Surrogate-model predictions for materials that may not exist (not calculations)

With ML-r2SCAN+rVV10, we obtain for the CuAu(101)/HfSiO4(101) interface (remark: this method failed a lab check) a work of separation of 1.0 J/m². With ML-r2SCAN+rVV10, we obtain for the Al3Sc(111)/SnO(001) interface (remark: this method failed a lab check) a work of separation of 0.8 J/m². With ML-r2SCAN+rVV10, we obtain for the Mo(110)/Al-terminated Ti2AlC(0001) interface (remark: this method failed a lab check) a work of separation of 4.3 J/m². Calculations on the La(111)/CaO(001) interface with ML-r2SCAN+rVV10 (remark: this method failed a lab check) yield a work of separation of 0.9 J/m². With ML-r2SCAN+rVV10, we obtain for the Y(0001)/Al-terminated Ti2AlN(0001) interface (remark: this method failed a lab check) a work of separation of 2.7 J/m². With ML-r2SCAN+rVV10, we obtain for Pt(111) on LiCl(110) (rock salt structure) (remark: this method failed a lab check) a work of separation of 0.7 J/m². With ML-r2SCAN+rVV10, we obtain for the K(110)/YTaO4(010) interface (remark: this method failed a lab check) a work of separation of 0.4 J/m². With ML-r2SCAN+rVV10, we obtain for the NiAl(110)/LaPO4(010) interface (remark: this method failed a lab check) a work of separation of 0.6 J/m².